Rough figures, taken from calculations and perturbed at random

{"formula": "α-Al2O3", "sg": "R-3c", "case": "Mg on Al's site next to N on O's site", "xc": "approximate HSE06", "pairing energy (Mg_Al[−] + N_O[+] ⇌ (Mg_Al-N_O)[0], isolated defects minus complex) [eV]": 1.22}
{"formula": "MgO", "case": "interstitial Ti diffusion, charge state +2, unpaired electrons: 2", "xc": "approximate r²SCAN", "remark": "In r2SCAN a form with the displaced host atom further from the guest, or the host further rearranged, lies up to 0.2 eV below the lowest compact form", "3D migration energy barrier Em [eV]": 0.66}
{"formula": "ZnS", "sg": "F-43m", "case": "interstitial Cl diffusion, zinc-blende, charge state -1", "xc": "approximate r²SCAN", "3D migration energy barrier Em [eV]": 0.76}
{"formula": "GeO2", "sg": "P4_2/mnm", "case": "interstitial Sb diffusion, rutile, charge state +3", "xc": "approximate HSE06", "3D migration energy barrier Em [eV]": 2.27}
{"formula": "BeO", "sg": "P6_3mc", "case": "interstitial Ta diffusion, wurtzite, charge state +5", "xc": "approximate r²SCAN", "remark": "r2SCAN's barrier changed by +0.32 eV from the smaller supercell to the larger, so it may not be converged in the cell's size; In r2SCAN another form that isn't compact lies up to 0.2 eV below the one that the barrier counts from", "migration energy for two-dimensional diffusion in the (0 0 1) plane [eV]": 1.75}
{"formula": "C", "sg": "Fd-3m", "case": "complex formed by substitutional S and substitutional As", "xc": "approximate HSE06", "remark": "As_C–S_C(-1) has rearranged away from the named sites; the host may rearrange around As_C–S_C(-1)", "pairing energy (As_C[0] + S_C[−] ⇌ (As_C-S_C)[−], isolated defects minus complex) [eV]": 5.12}
{"formula": "4H-SiC", "sg": "P6_3mc", "case": "complex formed by a C vacancy and Al on the Si site", "xc": "approximate HSE06", "transition level ε(2−/−) measured from the VBM [eV]": 3.38}
{"formula": "HfZrO4", "sg": "Pc", "case": "complex formed by an interstitial H atom and Ti on the Hf site, an ordered alloy", "xc": "approximate HSE06", "transition level ε(2−/0) measured from the VBM [eV]": 4.2}
{"formula": "bixbyite In2O3", "case": "complex formed by W on the In site and Sn on the In site", "xc": "approximate HSE06", "pairing energy (Fermi level at the host's own trapped hole's level, isolated defects minus complex) [eV]": -0.62}
{"formula": "m-HfO2", "case": "complex formed by Sn on the Hf site and F on the O site", "xc": "approximate HSE06", "pairing energy (F_O[+] + Sn_Hf[2−] ⇌ (F_O-Sn_Hf)[−], isolated defects minus complex) [eV]": 0.93}
{"formula": "m-ZrO2", "case": "complex formed by an interstitial F atom and N on the O site", "xc": "approximate HSE06", "remark": "N_O–F_i(0) can rearrange into a lower defect; N_O–F_i can rearrange into a lower defect; the host may rearrange around F_i(0); F_i can rearrange into a lower defect", "pairing energy (neutral defects, isolated defects minus complex) [eV]": 2.02}
{"formula": "zircon (ZrSiO4)", "case": "complex formed by P on the Si site and La on the Zr site", "xc": "approximate HSE06", "pairing energy (La_Zr[−] + P_Si[−] ⇌ (La_Zr-P_Si)[2−], isolated defects minus complex) [eV]": 0.16}
{"formula": "beta-Si3N4", "sg": "P6_3/m", "case": "complex formed by a Si vacancy and P on the Si site", "xc": "approximate HSE06", "remark": "the host may rearrange around P_Si–v_Si(+1); P_Si–v_Si can rearrange into a lower defect; v_Si can rearrange into a lower defect", "pairing energy (P_Si[+] + V_Si[0] ⇌ (P_Si-V_Si)[+], isolated defects minus complex) [eV]": 0.45}
{"formula": "cubic Sc2O3", "sg": "Ia-3", "case": "complex formed by an O vacancy and Mg on the Sc site", "xc": "approximate HSE06", "acceptor ionization energy (−/0) [eV]": 4.69}
{"formula": "ZnTe", "case": "complex formed by a Zn vacancy and P on the Te site", "xc": "approximate HSE06", "remark": "the host may rearrange around P_Te–v_Zn(+1); P_Te–v_Zn can rearrange into a lower defect", "pairing energy (P_Te[−] + V_Zn[0] + 2 h⁺ ⇌ (P_Te-V_Zn)[+], isolated defects minus complex) [eV]": 1.11}
{"formula": "cubic Y2O3", "case": "complex formed by an interstitial H atom and N on the O site", "xc": "approximate HSE06", "pairing energy (N_O[3+] + H_i[+] ⇌ (N_O-H_i)[4+], isolated defects minus complex) [eV]": -0.52}